Predictions of a model fitted to DFT

1. NaLi₂F₃ (#225): ML-r²SCAN hole eff. mass 4.5 m₀